amorphous Si31B30Y20Al19 oxide
functional: ML-r2SCAN with HSE06's shift
remark: a learned potential made the glass; this method failed a lab check
predicted Eg (Tauc): 6.6 eV